- GaP0.1875As0.8125/Ge0.875Si0.125 heterojunction grown on Al0.25Ga0.75P(001): ML-HSE06 + SOC (remark: this method failed a lab check) CBO (Si0.125Ge0.875 − GaAs0.8125P0.1875) -0.28 eV
- Al0.4375In0.5625Sb/Al0.5In0.5Sb heterojunction grown on InP(001): ML-HSE06 + SOC (remark: this method failed a lab check) CBO (In0.5Al0.5Sb − In0.5625Al0.4375Sb) 0.02 eV
- InAs0.9375P0.0625/MgS on Si0.46875Ge0.53125(110): ML-HSE06 + SOC (remark: this method failed a lab check) CBO (MgS − InAs0.9375P0.0625) 1.12 eV
- AlAs0.625Sb0.375/Ge0.875Sn0.125 on InP(001): ML-HSE06 + SOC (remark: this method failed a lab check) CBO (Ge0.875Sn0.125 − AlAs0.625Sb0.375) -0.57 eV
- InSb0.125As0.875/Al0.6875In0.3125Sb heterojunction grown on In0.375Al0.625As(001): ML-HSE06 + SOC (remark: this method failed a lab check) CBO (In0.3125Al0.6875Sb − InAs0.875Sb0.125) 0.91 eV
- In0.3125Al0.6875As/In0.6875Ga0.3125As on InP(110): ML-HSE06 + SOC (remark: this method failed a lab check) CBO (In0.6875Ga0.3125As − In0.3125Al0.6875As) -0.77 eV
- indium phosphide/In0.375Al0.1875Ga0.4375Sb heterojunction grown on InP(110): ML-HSE06 + SOC (remark: this method failed a lab check) CBO (In0.375Al0.1875Ga0.4375Sb − InP) 0.32 eV
- In0.25Ga0.75As0.1875Sb0.8125/In0.5Al0.5As0.0625Sb0.9375 on GaSb(001): ML-HSE06 + SOC (remark: this method failed a lab check) CBO (In0.5Al0.5As0.0625Sb0.9375 − In0.25Ga0.75As0.1875Sb0.8125) 0.64 eV
- Ga0.3125Al0.6875Sb/Ga0.8125In0.1875Sb heterojunction grown on Al0.8125Ga0.1875Sb(001): ML-HSE06 + SOC (remark: this method failed a lab check) CBO (In0.1875Ga0.8125Sb − Al0.6875Ga0.3125Sb) -0.62 eV
- In0.5Al0.1875Ga0.3125As/In0.5625Al0.4375As on Zn0.5Cd0.5Se(001): ML-HSE06 + SOC (remark: this method failed a lab check) CBO (In0.5625Al0.4375As − In0.5Al0.1875Ga0.3125As) 0.25 eV
- In0.375Al0.625As0.5625P0.4375/Ga0.8125In0.1875As heterojunction grown on InP(110): ML-HSE06 + SOC (remark: this method failed a lab check) CBO (In0.1875Ga0.8125As − In0.375Al0.625As0.5625P0.4375) -0.74 eV
- AlSb0.25As0.75/aluminum arsenide heterojunction grown on AlAs0.4375Sb0.5625(001): ML-HSE06 + SOC (remark: this method failed a lab check) CBO (AlAs − AlAs0.75Sb0.25) -0.10 eV
- In0.3125Al0.6875As0.125Sb0.875/Ge0.96875Si0.03125 heterojunction grown on InP(001): ML-HSE06 + SOC (remark: this method failed a lab check) CBO (Si0.03125Ge0.96875 − In0.3125Al0.6875As0.125Sb0.875) -0.62 eV
- In0.5Ga0.5As0.5Sb0.5/In0.625Ga0.375As0.4375P0.5625 heterojunction grown on InAs0.25P0.75(001): ML-HSE06 + SOC (remark: this method failed a lab check) CBO (In0.625Ga0.375As0.4375P0.5625 − In0.5Ga0.5As0.5Sb0.5) -0.10 eV
- In0.1875Ga0.8125As0.75P0.25/Al0.0625Ga0.9375As0.75Sb0.25 heterojunction grown on GaAs(001): ML-HSE06 + SOC (remark: this method failed a lab check) CBO (Al0.0625Ga0.9375As0.75Sb0.25 − In0.1875Ga0.8125As0.75P0.25) 0.13 eV
- Si0.78125Ge0.09375Sn0.125/Sn0.0625Si0.9375 heterojunction grown on Si0.96875Sn0.03125(001): ML-HSE06 + SOC (remark: this method failed a lab check) CBO (Si0.9375Sn0.0625 − Si0.78125Ge0.09375Sn0.125) -0.03 eV
- Ga0.375Al0.625As/Al0.625In0.375As heterojunction grown on AlAs(001): ML-HSE06 + SOC (remark: this method failed a lab check) CBO (In0.375Al0.625As − Al0.625Ga0.375As) -0.08 eV
- In0.25Ga0.75As0.375P0.625/Al0.875In0.125As heterojunction grown on GaAs(001): ML-HSE06 + SOC (remark: this method failed a lab check) CBO (In0.125Al0.875As − In0.25Ga0.75As0.375P0.625) 0.04 eV
- GaAs0.1875P0.3125Sb0.5/InP0.1875As0.8125 heterojunction grown on InP(001): ML-HSE06 + SOC (remark: this method failed a lab check) CBO (InAs0.8125P0.1875 − GaAs0.1875P0.3125Sb0.5) -0.67 eV
- Ga0.5625In0.4375As/Cd0.1875Mg0.8125S0.125Se0.875 heterojunction grown on InP(001): ML-HSE06 + SOC (remark: this method failed a lab check) CBO (Cd0.1875Mg0.8125S0.125Se0.875 − In0.4375Ga0.5625As) 0.79 eV
- Ge0.8125Si0.1875/Ge0.84375Si0.15625 heterojunction grown on Si0.90625Ge0.09375(001): ML-HSE06 + SOC (remark: this method failed a lab check) CBO (Si0.15625Ge0.84375 − Si0.1875Ge0.8125) 0.02 eV
- Ge0.15625Si0.84375/Cd0.25Mg0.75S0.9375Te0.0625 heterojunction grown on Si0.09375Ge0.90625(001): ML-HSE06 + SOC (remark: this method failed a lab check) CBO (Cd0.25Mg0.75S0.9375Te0.0625 − Si0.84375Ge0.15625) 0.57 eV
- Al0.8125In0.1875Sb/Ga0.5In0.5Sb heterojunction grown on InP(001): ML-HSE06 + SOC (remark: this method failed a lab check) CBO (In0.5Ga0.5Sb − In0.1875Al0.8125Sb) -0.23 eV
- In0.6875Al0.0625Ga0.25P0.625Sb0.375/aluminum antimonide heterojunction grown on GaSb(110): ML-HSE06 + SOC (remark: this method failed a lab check) CBO (AlSb − In0.6875Al0.0625Ga0.25P0.625Sb0.375) 0.96 eV